According to ML-r2SCAN+rVV10 and HSE06, AcBiO$_2$Te (space group I4mm, #107) has a total (electronic + ionic) dielectric constant of 74.

At the ML-LDA level, the Zr$_2$Th$_3$C$_5$(20$\bar{2}$1) surface (space group P$\bar{6}$m2, #187) shows a γ$_{surf}$ of 1.63 J/m².

According to ML-HSE06+SOC, In0.75Ga0.25P/Ge on InP(001) (remark: this method failed a lab check) has a conduction-band offset (Ge minus In$_{0.75}$Ga$_{0.25}$P) of -0.25 eV.

At the ML-r2SCAN on a learned potential's paths level, vacancy-mediated O self-diffusion in ordered Ge$_{0.5}$Si$_{0.5}$O$_2$ (space group P2$_1$, #4) (ion charge: -2, path: the easiest) shows an activation barrier for hopping of 0.99 eV.

According to ML-r2SCAN, the a-ZrO$_2$/SbV interface (remark: a learned potential made the glass; this method failed a lab check) has an effective work function of the metal on the dielectric of 4.37 eV.

According to ML-r2SCAN+rVV10, amorphous Si$_{51}$C$_{38}$N$_{11}$ (at.%, ρ = 2.716 g/cm³) (remark: a learned potential made the glass) has a Young's modulus of elasticity of 252 GPa.

According to ML-r2SCAN, Ca2Sc4Ti3O2 (space group I4/mmm) has a bulk elastic modulus of 67 GPa.

At the ML-PBEsol level, CaFe$_{33}$Ir$_3$ (space group Fmmm, #69) shows a shear elastic modulus of 88 GPa.